Machine-learning estimates for real and hypothetical materials (not calculations).

When RbYTe2 in R-3m (at 300 kelvin) is calculated with ML-r²SCAN+rVV10, the 4ph percentage of the scattering rate of heat-carrying modes is 11.9.

When Te4Pb7Au in Pnnm is calculated with ML-r²SCAN, the shear-wave speed cs is 1.31 km s⁻¹.